## GaAs/In0.3125Ga0.6875As0.0625P0.9375 heterojunction on a (110) GaAs substrate
ML-HSE06 + SOC results
remark: this method failed a lab check
conduction band offset E_c(In0.3125Ga0.6875As0.0625P0.9375) − E_c(GaAs): 0.19 eV

## Sr3Ir/Al2O3 gate stack
ML-r²SCAN results
remark: a learned potential made the glass; this method failed a lab check
effective work function: 3.25 eV

## amorphous Hf83Mg17 oxide
ML-r²SCAN results
remark: a learned potential made the glass
DC dielectric constant: 18.3

## RuTi2 [Immm], neutral Ti vacancy, Ti-rich
ML-r²SCAN results
E_f: 2.70 eV